Ta$_7$V$_7$Ni$_6$Pt in Amm2, no. 38 | ML-r²SCAN | predicted energy band gap 0.00 eV
Ta$_2$CrCuO$_6$ in R3c, no. 161 | ML-r²SCAN+U | predicted energy band gap 1.09 eV
Cs$_2$OsO$_2$(OH)$_4$ in I4/mmm, no. 139 | ML-r²SCAN | predicted energy band gap 0.54 eV
Gd$_3$Si$_2$O$_6$Cl$_5$ in C2/m, no. 12 | ML-r²SCAN | predicted energy band gap 4.07 eV
Zr$_{12}$AlCo$_2$Pd in Fddd, no. 70 | ML-r²SCAN | predicted energy band gap 0.00 eV
GdZnSi$_3$ in I4mm, no. 107 | ML-r²SCAN | predicted energy band gap 0.00 eV
Na$_2$Li$_2$RuO$_4$ in Pbcm, no. 57 | ML-r²SCAN | predicted energy band gap 0.68 eV
Pb5O4 in Cm | ML-r²SCAN | predicted energy band gap 0.00 eV
LiHf3AsN6 in I-42d | ML-r²SCAN | predicted energy band gap 1.69 eV
YMnIn$_2$Ge in I4mm, no. 107 | ML-r²SCAN | predicted energy band gap 0.00 eV
W$_4$Ir$_4$In$_3$Ga in P$\bar{4}$3m, no. 215 | ML-r²SCAN | predicted energy band gap 0.00 eV
Ba2Sm2Mn4O11 in Cmmm | ML-r²SCAN+U (remark: 4f levels left out) | predicted energy band gap 0.60 eV
Zr$_2$AgSi in P$\bar{1}$, no. 2 | ML-r²SCAN | predicted energy band gap 0.00 eV
Ca$_2$HgSe$_3$ in Cc, no. 9 | ML-r²SCAN+rVV10 | predicted energy band gap 1.96 eV
La2MgAg7 in Cc | ML-r²SCAN | predicted energy band gap 0.00 eV
Ca3Ni8Ga in P6/mmm | ML-r²SCAN | predicted energy band gap 0.00 eV
Pr$_2$MnSi$_2$ in C2/m, no. 12 | ML-r²SCAN (remark: 4f levels left out) | predicted energy band gap 0.00 eV
NbMn3Pd12 in P4/mmm | ML-r²SCAN | predicted energy band gap 0.00 eV
Pa$_3$PN$_4$ in R$\bar{3}$m, no. 166 | ML-r²SCAN | predicted energy band gap 0.83 eV
ZrSi2N4 in P21 | ML-r²SCAN | predicted energy band gap 2.66 eV
Mg$_3$In$_4$Bi$_7$Sb$_4$ in P$\bar{4}$3m, no. 215 | ML-r²SCAN+rVV10 | predicted energy band gap 0.00 eV
MnIrAl in Amm2, no. 38 | ML-r²SCAN | predicted energy band gap 0.00 eV
ScNi2RuC in P4/mmm | ML-r²SCAN | predicted energy band gap 0.00 eV
Gd6BeNi in P4mm | ML-r²SCAN | predicted energy band gap 0.00 eV